crystal, space group, functional, absorption cross section per unit volume of a small sphere in water from 400 to 700 nm [μm²/μm³]
tetragonal B4GdRh4, No. 137, ML-r²SCAN, 14.4
YbPtAl2, Cmcm, ML-r²SCAN, 20.4